Approximate values from a learned model for materials that may not exist:

## MgBa₂Si₂O₇ (P1̄)
ML-DFT (r2SCAN) results
m_e*: 0.47 m_0

## AgKB₁₂H₁₂ (P1)
ML-DFT (r2SCAN) results
m_e*: 1.06 m_0

## PbTiZrHfBa₄O₁₁ (C2)
ML-DFT (r2SCAN) results
m_e*: 1.37 m_0

## BaMo₃As₄O₁₂ (P1)
ML-r2SCAN+U results
m_e*: 4.7 m_0

## KTeOF₃ (P4₂/n)
ML-DFT (r2SCAN) results
m_e*: 1.80 m_0

## OsC₁₀N₂H₈I₂Cl₂ (P1̄)
ML-r2SCAN+rVV10 results
m_e*: 4.8 m_0

## YAlSe3 (Cm)
ML-r2SCAN+rVV10 results
m_e*: 0.55 m_0

## Sr2PaSnSe5 (Pna21)
ML-DFT (r2SCAN) results
m_e*: 7.0 m_0

## Ti₄CrCo₈Si₁₆O₅₁ (P1)
ML-r2SCAN+U results
m_e*: 39 m_0

## Sn₈KCsGe₈H₂ (P2/m)
ML-DFT (r2SCAN) results
m_e*: 0.136 m_0

## Cu₂PO₄ (P1̄)
ML-hybrid DFT (HSE06) results
m_e*: 7.7 m_0

## Sc₂UBa₃As₆ (C2/m)
ML-DFT (r2SCAN) results
m_e*: 9.2 m_0

## ZnK₂Rb₂P₂ (R3̄m)
ML-r2SCAN+rVV10 results
m_e*: 0.32 m_0

## Ta₄Ge₂Pd₂WO₂₁ (C2/c)
ML-r2SCAN+rVV10 results
m_e*: 0.88 m_0

## Mn₃RbK₂Cs₃I₈Cl₄ (C2/c)
ML-r2SCAN+U+rVV10 results
m_e*: 1.89 m_0

## PtCrNa₄O₆ (C2)
ML-r2SCAN+U results
m_e*: 14.2 m_0